Crystal & Functional & Remark & Ideal work of separation (W$_{sep}$) [J/m2] \\
\hline
Ni$_2$Si(001)/GaF$_3$(01$\bar{1}$2) junction, fit 2 & ML-r2SCAN+rVV10 & this method failed a lab check & 0.92 \\
F-43m TiPtSn(110) on Fm-3m CaSe(100) & ML-r2SCAN+rVV10 & this method failed a lab check & 1.00 \\